# Estimates from a network trained on simulations for materials that may not exist (not calculations)

Calculations on amorphous In58Fe42 oxide with ML-r2SCAN+rVV10 (remark: a learned potential made the glass) yield a mass per unit volume of 6.3 g/cm³.
With ML-r2SCAN+rVV10, we obtain for amorphous zirconium lanthanum hafnium yttrium oxide (La/(Zr+La+Hf+Y) = 0.29, Hf/(Zr+La+Hf+Y) = 0.19, Y/(Zr+La+Hf+Y) = 0.16) (remark: a learned potential made the glass) a mass per unit volume of 6.4 g/cm³.
With ML-r2SCAN+rVV10, we obtain for amorphous hafnium silicon aluminum oxide (Si/(Hf+Si+Al) = 0.29, Al/(Hf+Si+Al) = 0.19) (remark: a learned potential made the glass) a mass per unit volume of 6.3 g/cm³.
With ML-r2SCAN+rVV10, we obtain for amorphous In87Fe7Sn6 oxide (remark: a learned potential made the glass) a mass per unit volume of 6.8 g/cm³.